Estimated by a model fitted to DFT

Q: What does ML-DFT-HSE06 give for P on Si's site next to interstitial C in diamond cubic Si (Fd-3m) (remark: shallow levels aren't counted)?
A: The transition level above valence band (+1/0) is 0.57 eV.

Q: What does ML-estimated DFT-HSE06 give for the Na–vacancy complex (Na(Hf)–Va(Hf)) in ferroelectric orthorhombic hafnia (remark: shallow levels aren't counted)?
A: The transition level above valence band (-3/-5) is 2.27 eV.

Task: estimate the ML-DFT-HSE06 result for the Li–Fe complex (Li(Ge)–Fe(i)) in rutile germania (remark: shallow levels aren't counted).
Answer: transition level above valence band (+1/0) 1.37 eV

Q: What does ML-predicted DFT-HSE06 give for the Be–Ca complex (Be(Al)–Ca(Al)) in α-aluminum oxide (R-3c) (remark: shallow levels aren't counted)?
A: The transition level above valence band (-1/-2) is 2.12 eV.

Q: What does estimated DFT-HSE06 give for the Cu–K complex (Cu(i)–K(i)) in α-quartz silica (remark: shallow levels aren't counted)?
A: The transition level above valence band (+2/0) is 4.43 eV.

Task: estimate the surrogate DFT-HSE06 result for the Ag–vacancy complex (Ag(Si)–Va(Si)) in 4H-silicon carbide (P63mc) (remark: shallow levels aren't counted).
Answer: transition level above valence band (-3/-4) 3.08 eV

Q: What does estimated DFT-HSE06 give for the Sc–W complex (Sc(Zr)–W(Zr)) in monoclinic zirconium dioxide (P21/c) (remark: shallow levels aren't counted)?
A: The transition level above valence band (0/-1) is 3.74 eV.

Task: estimate the estimated DFT-HSE06 result for the Ca–I complex (Ca(Al)–I(N)) in 2H-aluminum nitride (remark: shallow levels aren't counted).
Answer: transition level above valence band (+3/+2) 0.04 eV